| formula | functional | specific mass [g/cm³] |
|---|---|---|
| amorphous Al42As41Sr17 oxide | an ML model of a learned potential | 3.50 |